- BaAgYF6 in P42nm, #102: ML-DFT (r2SCAN) hole effective mass m_p* 10.6 m0
- Ce2H2I3Cl in P3m1, #156: ML-r²SCAN+rVV10 hole effective mass m_p* 23.8 m0
- C14H4F10 in P-1: ML-r²SCAN+rVV10 hole effective mass m_p* 5.8 m0
- Fr2Cs3In5Cl20 in Pbca, #61: ML-r²SCAN+rVV10 hole effective mass m_p* 16.0 m0
- Na3Sr2MoO6 in C2/m, #12: ML-r²SCAN+U hole effective mass m_p* 16.9 m0
- TlCePo2 in R-3m: ML-r²SCAN+rVV10 hole effective mass m_p* 2.43 m0
- Tl4RuF6 in R-3c, #167: ML-DFT (r2SCAN) hole effective mass m_p* 20.0 m0
- Co(ClO4)2 (cobalt(II) perchlorate) in R-3, #148: ML-r²SCAN+rVV10 hole effective mass m_p* 12.9 m0
- Ba7Rh4PbF32 in P1: ML-DFT (r2SCAN) hole effective mass m_p* 39 m0
- K3ZnH5 in Cmc21, #36: ML-r²SCAN+rVV10 hole effective mass m_p* 2.45 m0
- CaFePbF6 in P42nm: ML-r²SCAN+U hole effective mass m_p* 37 m0
- SrC6HO4Cl2·2H2O in P21/c, #14: ML-r²SCAN+rVV10 hole effective mass m_p* 4.8 m0